Estimates for ideal, clean interfaces

Crystal; Method; Remark; Ideal work of separation [J/m^2]
Ti(101̄0) with a ScAl₃(100) overlayer; ML-estimated r2SCAN+rVV10; -; 3.76
YAg(111) with a Na(111) overlayer; ML-estimated r2SCAN+rVV10; -; 1.19
P3121 GaAsO4(0001) on Fm-3m Rb2Se(111); ML-estimated r2SCAN+rVV10; -; 1.18
Zr₂InN(101̄0) with a NbAs(103) overlayer; ML-estimated r2SCAN+rVV10; -; 1.8
tetragonal HfO₂(001) with a NiSi(001) overlayer; ML-estimated r2SCAN+rVV10; this method failed a lab check: work of separation; 1.57
KMgF₃(100) with a SrRuO₃(010) overlayer; ML-estimated r2SCAN+rVV10; this method failed a lab check: work of separation; 1.94
Fm-3m CoO(100) on I4/m Ga2Te5(121); ML-estimated r2SCAN+rVV10; -; 0.7
Re(101̄0) with a LaSe(100) overlayer; ML-estimated r2SCAN+rVV10; -; 2.67